Estimated by a model fitted to DFT

Within surrogate r²SCAN+rVV10, Zn(0001) on NbSi2(0001) (C40 structure) (remark: this method has passed no lab check, and failed one on pairs that react) is found to have a work of separation of 2.2 J/m². a hexagonal Ti(0001)/cubic CaSe(100) stack was studied in surrogate r²SCAN+rVV10 (remark: this method failed a lab check: work of separation), where its work of separation equals 1.3 J/m². Within surrogate r²SCAN+rVV10, a tetragonal TiAl3(001)/cubic KTaO3(110) stack (remark: this method failed a lab check: work of separation) is found to have a work of separation of 1.7 J/m². a tetragonal Hf2Si(101)/tetragonal Y2BiO2(103) stack was studied in surrogate r²SCAN+rVV10, where its work of separation equals 2 J/m². a rhombohedral BaSiF6(10-10)/orthorhombic Ag2BaSnS4(001) stack was studied in surrogate r²SCAN+rVV10, where its work of separation equals 0.5 J/m². Within surrogate r²SCAN+rVV10, P6/mmm HfB2(0001) on P-62m CaAgAs(10-10) (remark: this method failed a lab check: work of separation) is found to have a work of separation of 3.3 J/m². Within surrogate r²SCAN+rVV10, a cubic YbHg(100)/orthorhombic IrGe(011) stack is found to have a work of separation of 2.9 J/m². a Ru(0001) coating on Si3N4(10−10) (α-silicon nitride structure) was studied in surrogate r²SCAN+rVV10 (remark: this method failed its lab check), where its work of separation equals 2.8 J/m². P4/mbm Hf3Si2(110) on P63mc AlN(11-20) was studied in surrogate r²SCAN+rVV10 (remark: this method failed a lab check: work of separation), where its work of separation equals 2.7 J/m². Within surrogate r²SCAN+rVV10, a cubic VN(100)/hexagonal AgCoO2(0001) stack (remark: this method failed a lab check: work of separation) is found to have a work of separation of 1.4 J/m². an orthorhombic SrSn(010)/cubic CoAl(110) stack was studied in surrogate r²SCAN+rVV10, where its work of separation equals 1.4 J/m². Within surrogate r²SCAN+rVV10, a cubic TiTc(110)/cubic ScRh3(110) stack is found to have a work of separation of 4.8 J/m². Within surrogate r²SCAN+rVV10, a hexagonal C(0001)/tetragonal TiAl3(112) stack is found to have a work of separation of 0.3 J/m². a hexagonal Mg(10-10)/cubic LaMg2(100) stack was studied in surrogate r²SCAN+rVV10, where its work of separation equals 1.5 J/m². a hexagonal NbSi2(10-10)/tetragonal W5Si3(100) stack was studied in surrogate r²SCAN+rVV10, where its work of separation equals 3.4 J/m². Within surrogate r²SCAN+rVV10, I4/mmm SrGa4(103) on Fd-3m MgCu2(111) is found to have a work of separation of 2.2 J/m².